According to ML-r2SCAN on a learned potential's paths, diffusion of interstitial Zn in Nb7Zn4GeRh2 in F-43m (path: the easiest) has a migration barrier of 0.4 eV. At the ML-HSE06 on a learned potential's paths level, diffusion of interstitial Bi in BiTeS4 in C2/m (ion charge: 2, path: the easiest) shows a migration barrier of 0.7 eV.